{"formula": "Sr(001) on LaScO3(100) (orthorhombic perovskite structure)", "xc": "ML-r2SCAN+rVV10 with HSE06 band edges", "electron barrier [eV]": 1.25}
{"formula": "InCuSiSe3", "sg": "#63", "case": "Cu_Si, under the most favorable growth conditions for the defect", "xc": "ML-r2SCAN with HSE06 band edges", "remark": "further charges may be stable", "formation energy with Fermi level in mid gap [eV]": 0.61}